Source of all values: a machine-learned model estimating the named method's output, not calculations or measurements. Some random noise has been added.

For the As_Sb substitutional defect next to Ge occupying one Ga site in zinc-blende GaSb, we find the ML-estimated HSE06 pair binding energy (neutral charge states, negative if unbound) to be -0.1 eV.
The predicted defect-pair binding energy (all species neutral, positive for attraction) for an interstitial Cu atom directly beside the Pt-on-Sr substitution in SrTiO3, using ML-estimated HSE06, is 3.2 eV.
Note on the first-neighbour pair formed by an empty O lattice site and Ca on the In sublattice in crystalline InGaZnO4, with Ga and Zn ordered in rows: complex binding energy (sum of the two neutral formation energies minus that of the neutral pair) with ML-estimated HSE06 is 3.02 eV.
[ML-estimated HSE06] The defect-pair binding energy (all species neutral, positive for attraction) for a defect pair in SrTiO3 with one Pd atom in an interstitial position next to Ga occupying one Sr site is about 3.3 eV.
The ML-estimated HSE06 binding energy (neutral pair relative to its separate neutral parts, positive if bound) for Ba substituting for Al next to one Se atom in place of a host O atom in θ-Al2O3 is about -0.66 eV.
For substitutional Sb on the Al site and the Sb-on-As substitution on neighbouring sites in zinc-blende AlAs, we find the ML-estimated HSE06 binding energy (drop in energy from two distant neutral defects to one neutral pair) to be 0.67 eV.
